Q: What does ML-r2SCAN with HSE06 band edges give for interstitial H in LaGaO3 (R-3c) (in the growth that favours it most) (remark: further charges may be stable)?
A: The defect formation energy ΔH$_D$,q (q = -1, E$_F$ = E$_V$) is 7.16 eV.

Task: estimate the ML-r²SCAN result for Re3Mg5 (Cmmm).
Answer: C66 67.2 GPa

Q: What does ML-r²SCAN give for rhombohedral Ni$_2$Pd$_4$AlSb (R$\bar{3}$m)?
A: The plasmonic FOM (−Re ε/Im ε) at 633 nm is 0.29.

Q: What does ML-r²SCAN give for monoclinic Ca$_2$NiAg$_2$ (C2/m)?
A: The optical reflectivity R at 633 nm is 60.7 %.